# Learned estimates of DFT results for known or invented materials

Task: estimate the ML-r²SCAN result for Pd4ScCa2Ge3 [#115].
Answer: average elastic wave velocity v_m 2.36 km s⁻¹

Q: What does ML-r²SCAN give for CuRh5 [P-62m]?
A: The average elastic wave velocity v_m is 3.32 km s⁻¹.

Q: What does ML-r²SCAN give for Cu2PtSe4 [Imma]?
A: The average elastic wave velocity v_m is 2.07 km s⁻¹.

Task: estimate the ML-r²SCAN result for Sr3AgGa3 [C2/m].
Answer: average elastic wave velocity v_m 2.10 km s⁻¹

Q: What does ML-r²SCAN give for Sn4Mg5 [#193]?
A: The average elastic wave velocity v_m is 1.96 km s⁻¹.

Q: What does ML-r²SCAN give for OsGa7 [P4/mmm]?
A: The average elastic wave velocity v_m is 2.45 km s⁻¹.

Q: What does ML-r²SCAN give for Al3InLa [#160]?
A: The average elastic wave velocity v_m is 3.00 km s⁻¹.

Task: estimate the ML-r2SCAN+U result for Co4Cu3CaO12 [#204].
Answer: average elastic wave velocity v_m 4.98 km s⁻¹